A fitted model's guesses for possibly hypothetical materials.

| Crystal | Symmetry | Case | Method | Remark | Result |
|---|---|---|---|---|---|
| BL TiSe | - | - | ML-r²SCAN+rVV10 | this method failed a lab check | work of adhesion (Wad) 0.436 J m⁻² |
| Al3ZnGeN5 | #17 | - | ML-r²SCAN | - | high-frequency dielectric constant 4.70 |
| Nb2Au intermetallic | #164 | - | ML-r²SCAN | - | bulk resistivity at room temperature 27.4 uOhm cm |
| CeEr3GaGe8Pd3 | Cm | (100) surface | ML-r²SCAN | - | WF 4.17 eV |
| MnCo2Ru intermetallic | #119 | - | ML-r²SCAN | - | shear modulus 93 GPa |
| thallium yttrium magnesium chloride (TlYMgCl6) | #163 | - | ML-HSE | - | estimated energy band gap 5.28 eV |
| amorphous SiO2/HfO2 with an oxide layer of 50% P and 50% W | - | - | ML-r²SCAN | a learned potential made the glass; this method failed a lab check; the HfO2 is largely crystalline | gate threshold voltage shift -0.353 V |
| cesium silver vanadium oxide (CsAg2VO4) | #121 | (110) slab, from the bulk band edges | ML-r²SCAN+rVV10 | - | E_vac − E_VBM 4.80 eV |